Estimated by a model fitted to DFT

Compound & Method & Remark & Work of separation [J/m²] \\
\hline
P6/mmm HfB2(11-20) on I41/amd YSi2(001) & ML-r2SCAN+rVV10 & - & 2.89 \\
I4/mcm Mo2B(001) on Cmcm La3TaO7(001) & ML-r2SCAN+rVV10 & this method failed a lab check: work of separation & 1.74 \\